Values estimated by a neural network for known or invented materials (not simulated directly)

Hf2MnAl3 (space group R-3m, rhombohedral)
functional: ML-r²SCAN
E_f: -0.48 eV atom⁻¹

BaSrCaP2 (space group Cmc2_1, orthorhombic)
functional: ML-vdW-DF3-opt2
E_f: -1.15 eV atom⁻¹